Approximate values from a learned model for materials that may not exist (not first-principles results).

We ran ML-DFT (r2SCAN) on a neutral V_Ga center in Y19Os25Ga11 [No. 79] (Ga-rich conditions) and found that its E_form is 2.66 eV.
When a neutral V_Zn center in RhPd3ZnIn3 [No. 129] (Zn-rich conditions) is calculated with ML-DFT (r2SCAN), the E_form is 0.93 eV.
When a neutral V_Hf center in HfNi4Si2 [No. 58] (Hf-rich conditions) is calculated with ML-DFT (r2SCAN), the E_form is 3.99 eV.
We ran ML-DFT (r2SCAN) on a neutral V_P center in Al9P [No. 83] (P-rich conditions) and found that its E_form is 1.27 eV.